Estimates for ideal, clean interfaces

Calculations on Fdd2 Au2O3(010) on Fm-3m K2Se(111) with ML-predicted r²SCAN+rVV10 yield a work of separation (WoS) of 1.01 J m-2.